Surrogate-model predictions

compound, method, remark, work of separation [J/m²]
interface between Rh(001) and α-MoB-structured WB(110), surrogate r2SCAN+rVV10, "this method has passed no lab check, and failed one on pairs that react", 4.89